A fitted model's guesses for known or invented materials (not simulated directly).

crystal & symmetry & case & method & remark & result \\
\hline
OTeSe & No. 12 & - & ML-HSE06 & - & predicted VBM–CBM gap 1.3 eV \\
In$_{3}$AuSc$_{4}$ & No. 123 & - & ML-r²SCAN+rVV10 & - & E$_{f}$ -0.6 eV per atom \\
SiCO$_{4}$ & No. 15 & T = 300 K & ML-r2SCAN & - & lattice thermal conductivity κ$_{pure}$ of isotopically pure material 7 W/(m K) \\
Ga$_{3}$Pt$_{8}$Nd$_{3}$ & No. 12 & - & ML-r2SCAN & - & E$_{f}$ -1.0 eV per atom \\
Ti3Au on ZnO(0001) & - & - & ML-r2SCAN & - & interfacial energy -4.2 J/m² \\
DyNa$_{3}$Sb$_{2}$ & No. 164 & missing antimony atom ($\mathrm{v_{Sb}}$) & ML-HSE06 & further charges may be stable; 4f levels left out & (+1/0) CTL above the VBM 0.4 eV \\
Na$_{2}$RbAsO$_{4}$ & No. 121 & - & ML-r²SCAN+rVV10 & - & shear modulus of elasticity 23 GPa \\
lutetium borate & No. 62 & neutral missing oxygen atom ($\mathrm{v_{O}}$), in the oxygen-rich limit & ML-r2SCAN & - & defect formation energy 6.5 eV \\
single-layer antimonene/Cu(110) & - & - & ML-r²SCAN+rVV10 & - & W$_{ad}$ (unrelaxed) 1.3 J/m² \\
P63/mcm Zr5Ge3(10-10) on Imma SiB3(110) & - & - & ML-r²SCAN+rVV10 with HSE06 band edges & this method failed a lab check & n-type barrier height 0.8 eV \\
Nd2Se3 & P-3m1 & - & ML-r2SCAN & - & effective mass (holes) 0.6 mₑ \\
Zn0.25Mg0.75S0.4375Te0.5625/MgSe0.3125Te0.6875 on InP0.1875Sb0.8125(001) & - & - & ML-HSE06 + SOC & this method failed a lab check & conduction band offset E$_{c}$(MgSe$_{0.3125}$Te$_{0.6875}$) − E$_{c}$(Zn$_{0.25}$Mg$_{0.75}$S$_{0.4375}$Te$_{0.5625}$) 0.3 eV \\
Rb$_{6}$Tl$_{6}$Ge$_{6}$Te$_{10}$Pd$_{3}$Cl$_{18}$ & No. 1 & (01-1)-oriented surface & ML-r²SCAN+rVV10 & - & E$_{vac}$ − E$_{VBM}$ 5.1 eV \\
Ru$_{3}$IrY$_{4}$ & No. 229 & - & ML-r2SCAN & - & K$_{0}$ 131 GPa \\
MgRh/Ge(110) Schottky junction & - & - & ML-r2SCAN & - & interfacial energy -0.2 J/m² \\
Ga$_{2}$Ge$_{2}$O$_{7}$ & No. 2 & temperature: 300 & ML-r2SCAN & - & isotope-pure κ$_{ph}$ at T = 300 K, averaged over directions (BTE, r2SCAN) 11 W/(m K) \\
Ag2SO4 & I-42m & - & ML-r2SCAN & - & electron effective mass 0.5 mₑ \\
Cr$_{7}$Gd$_{8}$O$_{24}$ & No. 2 & - & ML-r2SCAN & - & ion-clamped dielectric constant 6.8 \\
ZrMo$_{2}$(110) on BiScO$_{3}$(010) & - & - & ML-r²SCAN+rVV10 with HSE06 band edges & this method failed a lab check & n-type barrier height 0.6 eV \\
Hf$_{2}$Si/Ga$_{2}$AsSb(110) Schottky junction & - & - & ML-r2SCAN & - & interfacial energy 0.8 J/m² \\
Fe5Co2Ni & I4/mmm & - & ML-r2SCAN & - & ρ(300 K) 4.2 μΩ-cm \\
Cu3Se2 on Ge(001) & - & - & ML-r²SCAN with HSE06 band edges & this method failed a lab check & n-type barrier height 0.5 eV \\
amorphous Sb21Ge17Si10Se52 & - & - & an ML model of a learned potential & - & density 4.5 g/cm³ \\
Ba2Zn(BO3)2 & C2/m, monoclinic & Ba self-interstitial & ML-HSE06 & further charges may be stable & (+1/0) CTL above the VBM 4.5 eV \\
HfIr2GeSb2 & P-4m2, tetragonal & - & ML-HSE06 & - & predicted VBM–CBM gap 0.3 eV \\
amorphous B$_{0.511}$C$_{0.489}$:H (8 at.% H, mass density 1.807 g cm⁻³) & - & - & ML-r²SCAN+rVV10 & a learned potential made the glass & E 171 GPa \\
NiTlCs$_{2}$OF$_{5}$ & No. 107 & - & ML-r²SCAN+U & - & E$_{f}$ -2.3 eV per atom \\
Nb(110)/B$_{2}$O$_{3}$(01−11) stack & - & - & ML-r²SCAN+rVV10 with HSE06 band edges & - & n-type barrier height 3.2 eV \\
CuAu(101)/BaO-terminated BaZrO$_{3}$(001) stack & - & - & ML-r²SCAN+rVV10 & this method failed a lab check & W$_{sep}$ 0.8 J/m² \\
Mg$_{0.1875}$Zn$_{0.8125}$Se/MgTe interface, strained to CdTe (001) & - & - & ML-HSE06 + SOC & this method failed a lab check & valence band offset E$_{v}$(Zn$_{0.8125}$Mg$_{0.1875}$Se) − E$_{v}$(MgTe) 0.3 eV \\
BaNb$_{4}$O$_{6}$(001) on ilmenite-type CaSnO$_{3}$(0001) & - & - & ML-r²SCAN+rVV10 with HSE06 band edges & this method failed a lab check & n-type barrier height 0.3 eV \\
AlTbS$_{3}$ & No. 40 & - & ML-HSE06+D3 & 4f levels left out & predicted VBM–CBM gap 3.2 eV \\